Rough figures, taken from calculations and perturbed at random

approximate DFT-HSE06 predicts that Ca on Hf's site next to interstitial Li in monoclinic HfO2 in P21/c (remark: the host may rearrange around Ca_Hf–Li_i(+1)) has a transition level ε(+1/−1) measured from the VBM of 1.54 eV.
approximate DFT-HSE06 gives the Al–Y complex ($\mathrm{Al_{Hf}}$–$\mathrm{Y_{Zr}}$) in ordered Hf$_{0.5}$Zr$_{0.5}$O$_{2}$ in No. 7 (alloy with ordered site occupancy) (remark: the host may rearrange around Al_Hf–Y_Zr(0)) a transition level ε(0/−2) measured from the VBM of 1.13 eV.
approximate DFT-HSE06 predicts that interstitial Cu in alpha-Al2O3 in R-3c has a transition level ε(+3/+2) measured from the VBM of 1.05 eV.